Estimates, from a fitted model

For each compound: ML-estimated energy gap [electronvolts]; ML-estimated formation enthalpy [eV/atom]; ML-estimated shear modulus [GPa]
Cs$_3$FNb$_2$S$_{11}$ | 2.00 -1.10 8.9
H$_6$Ni$_5$O$_{18}$P$_6$ | 4.43 -1.76 38.4
monoclinic NaO$_5$SiTa (#14) | 4.75 -2.97 58
Li2SnPbS4 | 1.97 -0.90 20.3
Na$_{3.75}$K$_{1.25}$NiO$_4$ | 1.01 -1.47 21.7
orthorhombic Cl$_2$F$_2$O$_6$Se$_2$Zr (#64) | 4.30 -1.60 11.9
Br$_6$H$_{24}$K$_3$O$_{12}$Ru | 2.55 -1.08 7.7
RbTaSe2O | 1.28 -1.65 19.3
ZnIn4P4S | 1.55 -0.46 32.3
Ba$_6$Ga$_2$GeS$_{11}$ | 2.99 -1.83 22.3
Na$_4$Al$_{3.6}$Ir$_{0.4}$Si$_{19}$ | 0.85 -0.08 42.3
Ta$_{0.6}$P$_{0.4}$Se$_2$ | 1.13 -0.60 18.4
Zn$_{0.33}$Hg$_{0.67}$Se | 0.54 -0.42 18.8
cubic Zn$_{0.92}$Cu$_{0.08}$O (#216) | 3.02 -1.71 42.5
tetragonal Zn$_{0.09}$Mn$_{2.91}$O$_4$ (#141) | 2.23 -2.05 53
Cs$_{0.17}$Li$_{0.83}$Ru$_4$O$_8$ | 0.18 -1.24 62
Li4CuBi2Cl12 | 2.44 -1.42 9.9
MoSe1.79Te0.21 | 1.43 -0.72 34.5
Sm$_3$Mo$_{0.2}$W$_{0.8}$O$_6$Cl$_3$ | 3.35 -3.06 49.4
orthorhombic BaO$_4$Tl$_2$ (#62) | 1.91 -1.50 36.7
BaHfSe3 | 1.36 -1.88 29.5
tetragonal NdO$_2$ (#129) | 4.28 -3.23 63
Mg5Fe3O9F | 2.57 -2.56 78
BiCs$_4$Se$_7$Si$_3$ | 1.85 -0.98 8.3